Learned estimates of DFT results for possibly hypothetical materials (not first-principles results).

crystal & symmetry & functional & remark & highest-frequency Γ mode without LO–TO splitting [1/cm] \\
\hline
orthorhombic YAgTeSe & Cmm2 & ML-r2SCAN+rVV10 & without LO-TO splitting & 186 \\
triclinic NaAtO$_{4}$·H$_{2}$O & P-1 & ML-r2SCAN+rVV10 & without LO-TO splitting & 3775 \\